Surrogate-model predictions

| formula | space group | case | theory | result |
|---|---|---|---|---|
| m-hafnium(IV) oxide | - | pair made of a Mn substitutional on Hf and a Si substitutional on Hf | ML-HSE06 hybrid DFT | E_bind (Mn_Hf^{-2} + Si_Hf^{-1} -> (Mn_Hf-Si_Hf)^{-3}, positive means attraction) 0.35 eV |
| ZB gallium monoarsenide | - | pair made of an Al substitutional on Ga and a Si substitutional on Ga | surrogate HSE06 hybrid DFT | E_bind (n-type limit, EF = Ec, positive means attraction) -0.02 eV |
| wurtzite gallium mononitride | - | pair made of a F substitutional on N and a S substitutional on N | ML-estimated HSE06 hybrid DFT | E_bind (F_N^{0} + S_N^{+1} -> (F_N-S_N)^{+1}, positive means attraction) 0.69 eV |
| 4H-SiC | P63mc | vacancy of Si next to interstitial Ni | ML-predicted HSE06 hybrid DFT | E_bind (neutral defects, positive means attraction) 3.08 eV |
| diamond cubic Si | Fd-3m | interstitial Ni next to interstitial Ni | surrogate HSE06 hybrid DFT | E_bind (Ni_i^{0} + Ni_i^{0} -> (Ni_i-Ni_i)^{0}, positive means attraction) 0.12 eV |
| sapphire (aluminum(III) oxide) | - | pair made of a Cd substitutional on Al and a P substitutional on Al | ML-estimated HSE06 hybrid DFT | E_bind (EF = Ev + Eg/2, positive means attraction) 1.18 eV |
| bromellite (beryllium monoxide) | - | pair made of an In substitutional on Be and a W substitutional on Be | estimated HSE06 hybrid DFT | E_bind (In_Be^{+1} + W_Be^{+1} -> (In_Be-W_Be)^{+2}, positive means attraction) -0.52 eV |
| monoclinic gallium sesquioxide | - | pair made of an In substitutional on Ga and a La substitutional on Ga | ML-estimated HSE06 hybrid DFT | E_bind (In_Ga^{0} + La_Ga^{0} -> (In_Ga-La_Ga)^{0}, positive means attraction) -0.01 eV |
| wurtzite zinc monoxide | P6_3mc, hexagonal | pair made of an In substitutional on Zn and C in an interstitial position | surrogate HSE06 hybrid DFT | E_bind (In_Zn^{+1} + C_i^{0} -> (In_Zn-C_i)^{+1}, positive means attraction) 0.1 eV |
| wurtzite aluminium nitride | - | pair made of a Sn substitutional on Al and a Ti substitutional on Al | estimated HSE06 hybrid DFT | E_bind (Sn_Al^{-1} + Ti_Al^{-1} -> (Sn_Al-Ti_Al)^{-2}, positive means attraction) 0.23 eV |
| alpha-quartz GeO2 | P3121 | C on O's site next to Ti on Ge's site | ML-estimated HSE06 hybrid DFT | E_bind (neutral defects, positive means attraction) -0.44 eV |
| beta-Si3N4 | P63/m | K on Si's site next to O on N's site | surrogate HSE06 hybrid DFT | E_bind (p-type limit, EF = Ev, positive means attraction) 1.25 eV |
| monoclinic zirconium(IV) oxide | - | pair made of an In substitutional on Zr and Cl in an interstitial position | ML-estimated HSE06 hybrid DFT | E_bind (In_Zr^{-1} + Cl_i^{0} -> (In_Zr-Cl_i)^{-1}, positive means attraction) 0.38 eV |
| rutile TiO2 | P42/mnm | Mg on Ti's site next to interstitial Cr | surrogate HSE06 hybrid DFT | E_bind (Mg_Ti^{0} + Cr_i^{+3} -> (Mg_Ti-Cr_i)^{+3}, positive means attraction) 0.5 eV |
| cubic Y2O3 | Ia-3 | F on O's site next to interstitial Li | estimated HSE06 hybrid DFT | E_bind (F_O^{+1} + Li_i^{+1} -> (F_O-Li_i)^{+2}, positive means attraction) -0.29 eV |
| ordered Hf0.5Zr0.5O2 | Pc, monoclinic | pair made of a B substitutional on Zr and a La substitutional on Hf, chemically ordered alloy | surrogate HSE06 hybrid DFT | E_bind (neutral defects, positive means attraction) 1.68 eV |